Estimates, from a fitted model

# ML-estimated in-plane lattice constant [nm]; ML-estimated Debye temperature [K]; ML-estimated average atomic volume [Å³]; ML-estimated thermal expansion coefficient α [10⁻⁶ K⁻¹]
rhombohedral Mn0.28Zn0.72TiO3 (R-3, No. 148), 0.6298 532 10.78 8.0
rhombohedral Cs2KAl3F12 (R-3m, No. 166), 0.677 345 14.85 21.7
tetragonal CeZn12 (I4/mmm, No. 139), 1.023 338 16.14 19.7
cubic Co1.29FeGa1.71 (Fm-3m, No. 225), 0.5800 407 12.20 13.4
cubic Nb1.57Cr1.43 (Fd-3m, No. 227), 0.4795 410 15.14 7.2
tetragonal Mn5La8Ge4O21 (I4/m, No. 87), 0.692 370 14.03 11.0
cubic BiAgS0.2Se1.8 (Fm-3m, No. 225), 0.5519 166 24.8 19.3
AlIn2As3 (F-43m), 0.5852 277 25.9 5.3
rhombohedral Ba2C6CdN6O6 (R-3, No. 148), 0.764 305 12.73 16.2
cubic Nb0.74Ti0.26FeSb (F-43m, No. 216), 0.6053 377 17.15 8.8
tetragonal Na0.2Li0.8SbO2 (I41/amd, No. 141), 0.812 292 14.62 19.5
cubic Nb0.95Cs0.05RuSb (F-43m, No. 216), 0.6283 306 19.41 7.6
cubic La2GaAs3 (F-43m, No. 216), 0.829 280 25.2 12.0
hexagonal MgAl3S2 (P63/mmc, No. 194), 0.4128 462 18.39 13.7
GdCoGe (I4/mmm), 0.4252 305 18.27 11.6
tetragonal SrMnAsF (P4/nmm, No. 129), 0.4148 296 19.89 15.9
SbCPBr4O (P63/m), 1.050 120 29.8 27.6
hexagonal PrPd2Zn3 (P6/mmm, No. 191), 0.5437 276 17.67 15.1
trigonal ScCu2BO4 (P-3m1, No. 164), 0.3869 443 10.92 8.0
cubic Li2FeO2F (Fm-3m, No. 225), 0.4119 589 9.09 17.6
Ce3MgC (Pm-3m), 0.5141 208 26.6 9.4
tetragonal Ba2La2Ti2Ni2O11 (P4/mmm, No. 123), 0.4054 448 12.79 11.7
tetragonal NiFBiS2 (P4/nmm, No. 129), 0.3832 250 17.56 15.7
cubic Ce3Fe0.01B0.99Cl0.91O0.05 (Pm-3m, No. 221), 0.735 208 25.7 12.9